Machine-learning estimates, not calculations

* corundum alumina in R-3c, vacancy-mediated iodine diffusion on the oxygen sublattice, singly positive: ML-predicted r2SCAN migration barrier 4.9 eV
* monoclinic hafnium oxide, hafnium vacancy adjacent to a copper interstitial defect: ML-estimated HSE06 binding energy (positive if they attract) (Fermi level at the host's own trapped hole's level) 0.73 eV
* α-quartz silica in P3221, tin at the silicon position adjacent to an oxygen vacancy: estimated HSE06 binding energy (positive if they attract) (Sn_Si(0) + v_O(+2) → Sn_Si–v_O(+2)) 1.24 eV
* beta-gallium oxide, gallium vacancy adjacent to a lithium interstitial defect: estimated HSE06 binding energy (positive if they attract) (v_Ga(-3) + Li_i(+1) → v_Ga–Li_i(-2)) 2.84 eV
* wurtzite ZnO in P63mc, C on Zn's site next to N on O's site: surrogate HSE06 (remark: shallow levels aren't counted) transition level below conduction band (+4/+1) 2.28 eV
* diamond cubic silicon in Fd-3m, arsenic at a substitutional site adjacent to a vanadium interstitial defect: surrogate HSE06 binding energy (positive if they attract) (As_Si(+1) + vanadium_i(+1) → As_Si–vanadium_i(+2)) -0.27 eV
* 2H-WS2 in P63/mmc, As on S's site next to P on S's site: surrogate HSE06 binding energy (positive if they attract) (As_S(0) + P_S(0) → As_S–P_S(0)) 0.51 eV
* wurtzite AlN in P63mc, Fe on Al's site next to a vacancy of Al: ML-estimated HSE06 (remark: shallow levels aren't counted) transition level above valence band (-3/-4) 5.04 eV
* wurtzite gallium nitride, selenium at the nitrogen position adjacent to zirconium at the gallium position: estimated HSE06 binding energy (positive if they attract) (Fermi level at mid-gap) -0.68 eV
* diamond-cubic Ge in Fd-3m, Mg on Ge's site next to interstitial Ni: estimated HSE06 binding energy (positive if they attract) (Mg_Ge(-2) + Ni_i(0) + 2 h⁺ → Mg_Ge–Ni_i(0)) 0.82 eV
* zinc-blende Si0.5Ge0.5, fluorine at the germanium position adjacent to a lithium interstitial defect, an ordered alloy: estimated HSE06 (remark: shallow levels aren't counted) transition level above valence band (0/-1) 1.02 eV
* 4H-silicon carbide, fluorine at the carbon position adjacent to selenium at the carbon position: surrogate HSE06 (remark: shallow levels aren't counted) transition level above valence band (+2/+1) 1.99 eV
* zinc-blende gallium arsenide, fluorine at the arsenic position adjacent to phosphorus at the gallium position: surrogate HSE06 binding energy (positive if they attract) (Fermi level at mid-gap) 1.36 eV
* hexagonal boron nitride, niobium at the boron position adjacent to tin at the boron position: ML-estimated HSE06 (remark: shallow levels aren't counted) transition level above valence band (-1/-2) 5.41 eV
* monoclinic zirconia in P21/c, titanium at the zirconium position adjacent to titanium at the zirconium position: ML-estimated HSE06 binding energy (positive if they attract) (Ti_Zr(0) + Ti_Zr(+1) → Ti_Zr–Ti_Zr(+1)) 0.17 eV
* rutile SnO2 in P42/mnm, Al on Sn's site next to Zr on Sn's site: surrogate HSE06 (remark: shallow levels aren't counted) transition level above valence band (0/-1) 0.89 eV
* zinc-blende GaSb in F-43m, I on Sb's site next to Zr on Ga's site: ML-HSE06 (remark: shallow levels aren't counted) transition level above valence band (+3/+1) 0.25 eV
* 2H-molybdenum disulfide in P63/mmc, zirconium at the molybdenum position adjacent to a fluorine interstitial defect: ML-HSE06 binding energy (positive if they attract) (Fermi level at the valence band's top) -0.01 eV
* bixbyite indium oxide in Ia-3, molybdenum at the indium position adjacent to tantalum at the indium position: estimated HSE06 binding energy (positive if they attract) (Fermi level at the host's own trapped hole's level) -1.78 eV
* zircon-type hafnium silicate, aluminum at the hafnium position adjacent to lanthanum at the silicon position: surrogate HSE06 (remark: shallow levels aren't counted) transition level above valence band (-1/-2) 2.3 eV
* ordered Hf0.5Zr0.5O2 in Pc, rhenium at the hafnium position adjacent to yttrium at the hafnium position, an ordered alloy: ML-predicted HSE06 (remark: shallow levels aren't counted) transition level above valence band (+2/+1) 2.48 eV
* fluorite calcium fluoride, gallium at the fluorine position adjacent to tin at the calcium position: estimated HSE06 binding energy (positive if they attract) (Ga_F(+4) + Sn_Ca(+2) → Ga_F–Sn_Ca(+6)) -1.46 eV
* rutile germanium dioxide in P42/mnm, diffusion of interstitial molybdenum, net charge +6: ML-predicted r2SCAN migration barrier 1.71 eV
* rock-salt magnesium oxide in Fm-3m, diffusion of interstitial platinum, net charge 0: ML-estimated HSE06 migration barrier 0.87 eV